Machine-learning estimates, not calculations

Within surrogate hybrid DFT (HSE06), Cu$_{\mathrm{Si}}$-V$_{\mathrm{Si}}$ in ZrSiO$_4$ (I4$_1$/amd) (remark: shallow levels aren't counted) is found to have a transition level above valence band (-2/-3) of 2.94 eV.
Se$_{\mathrm{N}}$-H$_{\mathrm{i}}$ in beta-Si$_3$N$_4$ was studied in ML-estimated hybrid DFT (HSE06), where its binding energy (positive if they attract) (Se_N(+1) + H_i(+1) → Se_N–H_i(+2)) equals -0.66 eV.
Diffusion of the Hf$_{\mathrm{Al}}$-V$_{\mathrm{Al}}$ complex in wurtzite AlN (P6$_3$mc) (2- charge state) was studied in ML-estimated DFT (r2SCAN), where its migration barrier equals 2.68 eV.
Interstitial F next to interstitial N in diamond cubic Si (Fd-3m) was studied in surrogate hybrid DFT (HSE06), where its binding energy (positive if they attract) (F_i(+1) + N_i(-1) → F_i–N_i(0)) equals 2.15 eV.
Within estimated hybrid DFT (HSE06), Na on Hf's site next to interstitial N in monoclinic HfO2 (P21/c) is found to have a binding energy (positive if they attract) (Na_Hf(-3) + N_i(-1) → Na_Hf–N_i(-4)) of -0.28 eV.
Li$_{\mathrm{Zr}}$-Ta$_{\mathrm{Hf}}$ in ordered Hf$_{0.5}$Zr$_{0.5}$O$_2$ (Pc) (chemically ordered alloy) was studied in surrogate hybrid DFT (HSE06), where its binding energy (positive if they attract) (Li_Zr(+1) + Ta_Hf(+1) → Li_Zr–Ta_Hf(+2)) equals 0.17 eV.
Ca$_{\mathrm{Zn}}$-V$_{\mathrm{Zn}}$ in cubic ZnSe was studied in ML-hybrid DFT (HSE06), where its binding energy (positive if they attract) (between neutral defects) equals 0.44 eV.
Diffusion of the Fe$_{\mathrm{C}}$-V$_{\mathrm{C}}$ complex in 4H-SiC (P6$_3$mc) (2- charge state) was studied in surrogate DFT (r2SCAN), where its migration barrier equals 4.28 eV.
F on O's site next to Sc on Sn's site in α-SnO (P4/nmm) was studied in ML-estimated hybrid DFT (HSE06) (remark: shallow levels aren't counted), where its transition level above valence band (+2/0) equals 0.04 eV.
Within ML-estimated hybrid DFT (HSE06), F$_{\mathrm{N}}$-Cu$_{\mathrm{i}}$ in sinoite (Si$_2$N$_2$O) (remark: shallow levels aren't counted) is found to have a transition level above valence band (-1/-3) of 6.37 eV.
Mg on Mo's site next to Zn on Mo's site in 2H-MoS2 (P63/mmc) was studied in ML-predicted hybrid DFT (HSE06) (remark: shallow levels aren't counted), where its transition level below conduction band (-2/-3) equals 0.4 eV.
Within ML-hybrid DFT (HSE06), Fe$_{\mathrm{Zn}}$-Fe$_{\mathrm{Zn}}$ in zinc blende ZnS is found to have a binding energy (positive if they attract) (Fe_Zn(+1) + Fe_Zn(+1) → Fe_Zn–Fe_Zn(+2)) of -0.14 eV.
Within ML-estimated hybrid DFT (HSE06), diffusion of the Nb$_{\mathrm{Ga}}$-V$_{\mathrm{Ga}}$ complex in β-Ga$_2$O$_3$ (C2/m) (1- charge state) is found to have a migration barrier of 2.67 eV.
Within ML-hybrid DFT (HSE06), Ga on O's site next to Ti on Be's site in wurtzite BeO (P63mc) (remark: shallow levels aren't counted) is found to have a transition level below conduction band (-1/-2) of 2.63 eV.
Within estimated hybrid DFT (HSE06), Mo$_{\mathrm{Ga}}$-V$_{\mathrm{Ga}}$ in zinc blende GaAs is found to have a binding energy (positive if they attract) (Fermi level at mid-gap) of 1.24 eV.
Mo$_{\mathrm{Zr}}$-Ta$_{\mathrm{Zr}}$ in monoclinic ZrO$_2$ was studied in surrogate hybrid DFT (HSE06), where its binding energy (positive if they attract) (Fermi level at mid-gap) equals -0.21 eV.